Properties predicted by machine learning for materials that may not exist

ZrGeTe3 [C2/m] | ML-DD-r2SCANH with spin-orbit coupling | predicted band gap 0.49 eV
YCo3 in contact with gallium nitride (0001) | ML-r2SCAN with HSE06 band edges (remark: this method failed a lab check) | electron barrier 0.98 eV
YPt7Sn2P2 [I4/mmm], (100) surface plane | ML-r2SCAN | adsorption energy of H by r2SCAN -0.54 eV
Rb2NaNbTe4 [I-42m], (112) surface, from the bulk band edges | ML-r2SCAN+rVV10 | ionization potential 4.66 eV
a-Te-Se-Si (23 at.% Se and 14 at.% Si, balance Te) | ML-r2SCAN with HSE06's shift (remark: a learned potential made the glass; this method failed a lab check) | predicted Tauc gap 0.76 eV
a-Te-Sb-Ba-In (27 at.% Sb, 16 at.% Ba and 16 at.% In, balance Te) | ML-r2SCAN+rVV10 (remark: a learned potential made the glass) | density 5.72 g/cm³
single-layer hafnium diselenide in contact with palladium(111) | ML-r2SCAN+rVV10 | unrelaxed work of separation 1.23 J/m²
a-Se-Ag-Sb (29 at.% Ag and 25 at.% Sb, balance Se) | ML-r2SCAN+rVV10 (remark: a learned potential made the glass) | formation energy -0.10 eV/atom